Surrogate-model predictions for known or invented materials (not first-principles results):

ML-r2SCAN+rVV10 run on Na3B3Se2S4 [P42/mnm] finished: estimated energy band gap = 2.65 eV
ML-r²SCAN run on Ni12As5 [P6/mmm] finished: estimated energy band gap = 0.00 eV
ML-r²SCAN run on Mg8Si8Te3N14 [Cm] finished: estimated energy band gap = 2.38 eV
ML-r2SCAN+rVV10 run on Sr2NiTiO5 [P4/mmm] finished: estimated energy band gap = 0.97 eV